Estimates from a network trained on simulations (not calculations).

Calculations on Ca8GeP7Pd8 [Pnma] with ML-r2SCAN yield a Poisson's ratio of 0.297.

Calculations on cubic Sr3Ta4O12 [Im-3, No. 204] with ML-r2SCAN yield a Poisson's ratio of 0.270.